* ZnY$_{6}$Cl$_{12}$ in R-3, No. 148: ML-HSE estimated energy band gap 0.73 eV
* Sr$_{2}$Ca$_{4}$GaS$_{7}$ in P-3m1, No. 164: ML-evGW0 estimated energy band gap 1.49 eV
* Ba$_{24}$VSi$_{7}$O$_{40}$ in Pnnm, No. 58: an ML model of an optimally tuned hybrid with spin-orbit coupling estimated energy band gap 3.95 eV
* orthorhombic MoInGdBaO6 in #46: ML-HSE estimated energy band gap 1.64 eV
* CaMn$_{4}$O$_{5}$ in C2/m, No. 12: ML-HSE estimated energy band gap 3.27 eV
* CaTeS$_{4}$ in P-3m1, No. 164: ML-HSE estimated energy band gap 0.86 eV
* MnC4H4O4·4H2O in P-1: ML-HSE estimated energy band gap 4.56 eV
* Ca$_{6}$Sc$_{7}$TlO$_{18}$ in R3, No. 146: ML-GW (G0W0 from HSE06) estimated energy band gap 5.19 eV
* CaZn4S5 in P3m1: ML-HSE estimated energy band gap 2.86 eV
* Zn$_{4}$MoO$_{5}$ in P-43m, No. 215: ML-HSE estimated energy band gap 0.06 eV
* CsV$_{2}$Fe$_{2}$AgPt$_{2}$ in Cmce, No. 64: ML-QSGW estimated energy band gap 0.20 eV
* SrCuHg$_{2}$F$_{8}$ in P-1, No. 2: ML-HSE estimated energy band gap 3.87 eV
* K6VF12 in R-3: ML-HSE estimated energy band gap 1.85 eV
* Rb2CrSe3 in Cmcm: ML-HSE estimated energy band gap 0.00 eV
* LiInS$_{2}$ (lithium indium sulfide) in P2/m, No. 10: ML-HSE estimated energy band gap 2.64 eV
* Mn2V17C6N2 in P2/c: ML-HSE estimated energy band gap 0.00 eV
* AgRuF$_{5}$ in C2/c, No. 15: ML-G0W0 with spin-orbit coupling estimated energy band gap 2.92 eV
* Mg2CoBr6 in P-31m: ML-HSE estimated energy band gap 3.91 eV
* Sc15W16BiN48 in R3: ML-GW (G0W0 from r2SCAN) estimated energy band gap 1.66 eV
* GaSnAsTe$_{2}$ in Cc, No. 9: ML-HSE estimated energy band gap 0.57 eV
* SrYCuSeS$_{2}$ in Cmcm, No. 63: ML-HSE estimated energy band gap 2.13 eV
* KLaCu2Sb2S7 in Pmn21: ML-DD-RSH-CAM with spin-orbit coupling estimated energy band gap 2.14 eV
* Ga$_{7}$AsO$_{12}$ in R-3, No. 148: ML-HSE estimated energy band gap 3.52 eV
* GaI$_{3}$ (gallium triiodide) in R-3, No. 148: ML-HSEsol estimated energy band gap 2.66 eV
* Tm4SrC2S2Br2 in P-3m1: ML-HSE (remark: 4f levels left out) estimated energy band gap 1.01 eV
* BiGa$_{2}$OF$_{7}$ in P3, No. 143: ML-HSE estimated energy band gap 6.06 eV
* MnSn$_{4}$AuF in P-6m2, No. 187: ML-HSE estimated energy band gap 0.00 eV
* Sr3CoSnO6 in R-3c: ML-HSE estimated energy band gap 3.62 eV
* NaTcGe2N2F8 in P-1: ML-GW (G0W0 from r2SCAN) estimated energy band gap 3.61 eV
* Ta$_{3}$N$_{2}$ in Fmm2, No. 42: ML-HSE estimated energy band gap 0.00 eV
* InVO$_{2}$ in C2/m, No. 12: ML-HSE estimated energy band gap 0.00 eV
* GeC in Pnnm: ML-DD-RSH-CAM estimated energy band gap 2.81 eV